A fitted model's guesses for real and hypothetical materials

When Sn3Ta on amorphous HfO2 is calculated with ML-DFT (r2SCAN) (remark: a learned potential made the glass), the work of separation with slabs frozen at the interface geometry is 0.5 J/m².
We ran ML-DFT (r2SCAN) on crystalline NbTiC2 on amorphous HfSiO4 with 2 O/nm² between them (remark: a learned potential made the glass) and found that its work of separation with slabs frozen at the interface geometry is 1.9 J/m².
We ran ML-DFT (r2SCAN) on Cd3Ti on amorphous HfO2 (remark: a learned potential made the glass) and found that its work of separation with slabs frozen at the interface geometry is 1.6 J/m².
We ran ML-DFT (r2SCAN) on the amorphous Al2O3/Pt3Lu interface (remark: a learned potential made the glass) and found that its work of separation with slabs frozen at the interface geometry is 1.8 J/m².